Estimates, from a fitted model

compound | ML-estimated band gap [eV]
Pd0.94Cu0.06O 0.94
Er0.15Sc0.85Cd2SbO6 3.28
Cd2InAgSe4 1.14
Ba0.98Zn0.02Au2SnS4 1.94
ZnBi1.8La0.2O6 1.87
Sc0.4O0.6B3 2.13
Li2S0.1Se0.9 3.72
K0.1Cs0.9Cd4In5Se12 1.73
CuZn5O6 2.79
Pr0.56HoFe0.44O3 (Pnma) 2.31
Sn0.74Mn0.26O2 2.69
Yb2MnFeO6 1.53
Na0.4Ag1.6Se 0.91
LaW0.92Mo0.08N3 1.29
Y3Al3Fe2O12 2.71
IrCl4·2H2O 2.06